Estimated by a model fitted to DFT

* α-quartz silicon(IV) oxide in P3₂21, trigonal, Fe_Si–Nᵢ pair: ML-predicted HSE06 binding energy (positive if they attract) (Fe_Si(-1) + N_i(-1) → Fe_Si–N_i(-2)) -0.95 eV
* o-hafnium(IV) oxide in Pca2₁, orthorhombic, W_Hf–Feᵢ pair: ML-predicted HSE06 binding energy (positive if they attract) (between neutral defects) 0.51 eV
* corundum (aluminum(III) oxide), La_Al–Liᵢ pair: surrogate HSE06 binding energy (positive if they attract) (La_Al(+2) + Li_i(+1) → La_Al–Li_i(+3)) -0.27 eV